{"compound": "SnV on zirconia", "method": "ML-r2SCAN", "remark": "a learned potential made the glass", "W_sep (unrelaxed) [J/m2]": 0.82}
{"compound": "BaO4Sn3", "space_group": "P-62c, #190", "system": "Pd_i center", "method": "an ML model of the study of a defect (r2SCAN, against HSE06's band edges)", "remark": "further charges may be stable", "defect formation energy at mid-gap under the most favorable growth conditions [eV]": 1.63}
{"compound": "ScCu contact to InGaP2(110)", "method": "ML-r2SCAN with HSE06 band edges", "remark": "this method failed a lab check", "E_c − E_F at the interface [eV]": 0.66}
{"compound": "LuMn4Ga8", "space_group": "I4/mmm", "system": "(110) surface", "method": "ML-r2SCAN", "adsorption energy E_ads of H at the r2SCAN level [eV]": -0.28}
{"compound": "NdCrSe3", "space_group": "Pnma", "system": "Cr and Nd on each other's sites, charge: 0", "method": "ML-r2SCAN", "site-exchange energy for two neighboring atoms [eV]": 3.15}
{"compound": "BO4Ta(110) surface", "space_group": "I41/a, #88", "method": "ML-r2SCAN", "ionisation energy [eV]": 8.16}
{"compound": "amorphous SiO2/HfO2 gate stack with 75% Ti–25% Rb oxide dipole layer", "method": "ML-r2SCAN", "remark": "a learned potential made the glass; this method failed a lab check; the HfO2 is largely crystalline", "change in threshold voltage [V]": -0.692}
{"compound": "glassy Y2O3-ZrO2 (41.3 mol% ZrO2, balance Y2O3)", "method": "ML-r2SCAN+rVV10", "remark": "a learned potential made the glass", "Young's modulus [GPa]": 120}
{"compound": "PbBF5", "space_group": "C2/c", "method": "ML-r2SCAN+U", "electron effective mass [m_0]": 1.05}
{"compound": "Ge3N4", "space_group": "P31c", "system": "P on Ge's site", "method": "ML-DD-RSH-CAM", "remark": "further charges may be stable", "trap level E_t − E_v (+/0) [eV]": 4.28}
{"compound": "thallium(0001) deposited on tantalum pentoxide (111) (B-type pentoxide structure)", "method": "ML-r2SCAN+rVV10 with HSE06 band edges", "E_c − E_F at the interface [eV]": 0.78}
{"compound": "trinickel boride contact to AlGaSb2(110)", "method": "ML-r2SCAN with HSE06 band edges", "remark": "this method failed a lab check", "E_c − E_F at the interface [eV]": 0.40}
{"compound": "Zn2BaSnS4(010) [I222] with an antimony(0001) [R-3m] overlayer", "method": "ML-r2SCAN+rVV10", "remark": "this method failed a lab check", "ideal work of separation (W_sep) [J/m2]": 0.29}
{"compound": "Cs4PtS", "space_group": "P4/mmm, #123", "method": "ML-r2SCAN+rVV10", "remark": "without LO-TO splitting", "highest Γ-point phonon frequency [cm^-1]": 159}
{"compound": "AgAs2Br15Cs5Rb3", "space_group": "C2/c, #15", "method": "ML-r2SCAN+rVV10", "formation energy per atom [eV atom⁻¹]": -1.44}
{"compound": "monolayer GaTe on PdBi2", "method": "ML-r2SCAN+rVV10 with HSE06 band edges", "remark": "this method failed a lab check", "E_c − E_F at the interface [eV]": 0.38}